{"formula": "Ca-Y-Ag compound Ca2Y3Ag2", "sg": "C2/m", "xc": "ML-DFT (r2SCAN)", "ωp [eV]": 2.15}
{"formula": "Mg2ZnSeS2", "sg": "Cmc21", "xc": "ML-r2SCAN+rVV10", "formation energy [eV per atom]": -1.36}
{"formula": "In0.5Al0.5As0.8125Sb0.1875/Al0.25Ga0.75As0.125Sb0.875 on GaSb(001)", "xc": "ML-HSE06 + spin-orbit coupling", "remark": "this method failed a lab check", "VBO (first layer relative to the second layer) [eV]": -0.44}
{"formula": "cesium neptunium oxide Cs3NpO4", "sg": "P2/c", "xc": "ML-hybrid DFT (HSE06)", "predicted bandgap energy [eV]": 2.98}
{"formula": "thallium titanium oxide Tl2Ti2O7", "sg": "Pnma", "case": "interstitial hydrogen (H_{i})", "xc": "ML-r2SCAN with HSE06 band edges", "remark": "further charges may be stable", "trap level Et − Ev (0/+1) [eV]": 2.25}
{"formula": "Sc-Ag-Au compound Sc5AgAu4", "sg": "P4/mmm", "xc": "ML-DFT (r2SCAN)", "shear modulus [GPa]": 40.5}
{"formula": "Ta2SeS2", "sg": "P-3m1", "xc": "ML-r2SCAN+rVV10", "average linear thermal expansion coefficient at 300 K [×10⁻⁶ K⁻¹]": 10.2}
{"formula": "Ca-Ag-Ga compound CaAgGa", "sg": "C2/m", "xc": "ML-DFT (r2SCAN)", "predicted bandgap energy [eV]": 0.00}